Estimates, from a fitted model

# ML-estimated bulk modulus K [GPa]
CaSb2S4: 30.6
DyGe3Ru: 112
Sm0.96Pr0.04PO4: 136
GdCa2: 22.3
Ir0.28Ru0.72: 324
Na9Mg9Sn3SbAs12: 36.3
RbTi2Ni3F15: 42.1
Ce(MoO4)2: 48.8
EuCaSm2O5: 114
gadolinium sesquicarbide: 122
TaGe (Cmcm): 183
Ti3AuC (Pm-3m): 176
BaCe0.9Y0.1O2.925: 107
LiEu2Ho5O10: 128
GaBrO (Pmmn): 33.3
Ca2MnBO5: 115